Machine-learning estimates, not calculations

the trigonal SnS2(0001)/rhombohedral AgInO2(01-12) interface was studied in estimated r2SCAN+rVV10, where its work of separation per unit area equals 0.47 J/m². I4/m Ta4N5(001) on I41md TaP(001) was studied in estimated r2SCAN+rVV10, where its work of separation per unit area equals 3.55 J/m². P213 PdGa(110) on Pnma LaYO3(001) was studied in estimated r2SCAN+rVV10 (remark: this method failed a lab check: work of separation), where its work of separation per unit area equals 1.32 J/m². Within estimated r2SCAN+rVV10, the hexagonal Hf5Ge3(10-11)/cubic MgAg(110) interface is found to have a work of separation per unit area of 2.22 J/m². Within estimated r2SCAN+rVV10, the rhombohedral Pd20Te7(01-12)/cubic Si(100) interface (remark: this method failed a lab check: work of separation) is found to have a work of separation per unit area of 2.53 J/m². Within estimated r2SCAN+rVV10, the tetragonal Hf2Ge(211)/cubic V3Si(100) interface is found to have a work of separation per unit area of 3.89 J/m². the hexagonal Hf(0001)/cubic Laves phase ZrW2(110) interface was studied in estimated r2SCAN+rVV10, where its work of separation per unit area equals 4.75 J/m². Within estimated r2SCAN+rVV10, P-3m1 CaMg2N2(10-11) on P2/c ScTaO4(010) is found to have a work of separation per unit area of 1.21 J/m². Within estimated r2SCAN+rVV10, the FeB-type ZrGe(001)/hexagonal LaGa2(0001) interface is found to have a work of separation per unit area of 2.04 J/m². Ni(001) on SrVO3(110) (cubic perovskite structure) was studied in estimated r2SCAN+rVV10 (remark: this method has passed no lab check, and failed one on pairs that react), where its interface separation energy equals 1.81 J/m². F-43m InP(100) on Fd-3m Co3O4(100) was studied in estimated r2SCAN+rVV10, where its work of separation per unit area equals 2.97 J/m². Within estimated r2SCAN+rVV10, the α-Ta(100)/monoclinic BiVO4(010) interface (remark: this method failed a lab check: work of separation) is found to have a work of separation per unit area of 2.79 J/m². Mo(110) on Y2SiO5(−111) (X2 oxyorthosilicate structure) was studied in estimated r2SCAN+rVV10 (remark: this method failed a lab check: a work of adhesion's change between two substrates), where its interface separation energy equals 1.37 J/m². Within estimated r2SCAN+rVV10, the trigonal SiTe2(0001)/cubic GaAs(110) interface (remark: this method failed a lab check: work of separation) is found to have a work of separation per unit area of 0.25 J/m². P4/mmm CuAu(110) on Pm-3m CuAu3(100) was studied in estimated r2SCAN+rVV10, where its work of separation per unit area equals 2.86 J/m². Within estimated r2SCAN+rVV10, the trigonal Ag2F(10-10)/L10 MnPt(001) interface is found to have a work of separation per unit area of 2.69 J/m².